film of InP$_3$ on InP(110) by ML-r2SCAN → specific interfacial energy 0.85 J/m²
film of TiRe on AlN(000-1) by ML-r2SCAN → specific interfacial energy 2.64 J/m²
film of ErAu on β-Ga$_2$O$_3$(100) by ML-r2SCAN → specific interfacial energy -4.20 J/m²
film of SrVO$_3$ on InAs(100) by ML-r2SCAN → specific interfacial energy 0.13 J/m²
Co2Si on Ga2AsSb(110) by ML-r2SCAN → specific interfacial energy 1.38 J/m²
film of NbC on ZnS(001) by ML-r2SCAN → specific interfacial energy 0.37 J/m²
film of Os on diamond(111) by ML-r2SCAN → specific interfacial energy 4.30 J/m²
film of Lu$_3$Si$_5$ on ZnS(110) by ML-r2SCAN → specific interfacial energy -0.49 J/m²